{"formula": "Ag3PSe4", "sg": "No. 218", "xc": "ML-HSE", "electronic permittivity": 7.31}
{"formula": "Hf", "sg": "No. 191", "case": "dilute limit of As doping", "xc": "ML-r²SCAN", "heat of solution from its element [eV]": -0.78}
{"formula": "ordered AlAs0.25P0.75", "sg": "No. 215", "xc": "ML-r²SCAN", "static dielectric constant": 9.9}
{"formula": "Hf3Be on amorphous HfO2", "xc": "ML-r²SCAN", "remark": "a learned potential made the glass", "unrelaxed work of separation [J/m²]": 3.87}
{"formula": "AlP1−xSbx (x = 0.75)/In0.5Al0.4375Ga0.0625As0.875Sb0.125 heterojunction, strained to In0.75Al0.25As (001)", "xc": "ML-HSE06 with spin–orbit coupling", "remark": "this method failed a lab check", "electron barrier from the first layer into the second [eV]": -0.50}
{"formula": "InP (100)/CuBSe2 (110) heterostructure", "xc": "ML-r2SCAN+rVV10 with HSE06 band edges", "valence offset (film less substrate) [eV]": 0.01}
{"formula": "Sr3CdIn7F29", "sg": "No. 1", "xc": "ML-r²SCAN", "estimated band gap [eV]": 4.75}
{"formula": "CrV(PO4)N", "sg": "No. 5", "case": "Va_O center, at the defect's most favorable μ limit", "xc": "ML-r2SCAN with HSE06 band edges", "remark": "further charges may be stable", "formation energy with Fermi level in mid gap [eV]": 1.75}
{"formula": "InxAl1−xAs (x = 0.375)/HgxZn1−xTe (x = 0.0625) heterojunction, strained to GaSb (001)", "xc": "ML-HSE06 with spin–orbit coupling", "remark": "this method failed a lab check", "electron barrier from the first layer into the second [eV]": 0.65}
{"formula": "Na6VO5Br", "sg": "F-43m", "case": "neutral Na vacancy, Na-rich", "xc": "ML-r²SCAN", "formation energy [eV]": 3.26}
{"formula": "NaTeI", "sg": "No. 14", "case": "(001)-oriented surface", "xc": "ML-r2SCAN+D4", "surface energy [J/m²]": 0.18}
{"formula": "hexagonal perovskite BaLa4Ti4O15", "case": "temperature: 300", "xc": "ML-r²SCAN", "mean lattice thermal conductivity with one isotope of each element at 300 K by the Boltzmann equation in r2SCAN [W/(m K)]": 2.05}
{"formula": "CrSn3Te5PdAu", "sg": "No. 11", "xc": "ML-r²SCAN", "formation energy [eV per atom]": -0.28}
{"formula": "glassy silicon barium oxynitride (Ba/(Si+Ba) = 0.29, N/(N+O) = 0.1)", "xc": "ML-r2SCAN+rVV10", "remark": "a learned potential made the glass", "formation energy [eV/atom]": -2.91}
{"formula": "Ir5Pt4", "sg": "I4/mmm", "xc": "ML-r²SCAN", "plasma frequency [eV]": 6.96}
{"formula": "YCoSiN", "sg": "No. 129", "case": "neutral v_N center, μ_N at the N-rich limit", "xc": "ML-r²SCAN", "formation energy [eV]": 3.20}
{"formula": "CaFe2TiO6", "sg": "R3", "case": "at 300 K", "xc": "ML-r²SCAN", "isotopically pure lattice thermal conductivity [W/(m K)]": 5.8}
{"formula": "HoInGe", "sg": "No. 194", "case": "(11-24)-oriented surface", "xc": "ML-r²SCAN", "surface energy [J/m²]": 0.68}
{"formula": "RuZn3/3C-SiC (110) interface", "xc": "ML-r²SCAN", "interface energy [J/m²]": 2.08}
{"formula": "Cd0.125Mg0.875Se0.875Te0.125/AlxGa1−xAs (x = 0.6875) heterojunction, strained to InP (110)", "xc": "ML-HSE06 with spin–orbit coupling", "remark": "this method failed a lab check", "hole barrier from the first layer into the second [eV]": -1.19}
{"formula": "body-centered cubic P", "case": "dilute limit of Co doping", "xc": "ML-r²SCAN", "heat of solution from its element [eV]": -0.44}
{"formula": "amorphous As11Ga9In16Se64", "xc": "ML-r2SCAN+rVV10", "remark": "a learned potential made the glass", "formation energy [eV/atom]": -0.37}
{"formula": "CrGeWO6", "sg": "P42nm", "xc": "ML-r2SCAN+U", "shear modulus [GPa]": 134}
{"formula": "Y3ScSi3", "sg": "No. 63", "xc": "ML-r²SCAN", "shear modulus [GPa]": 57}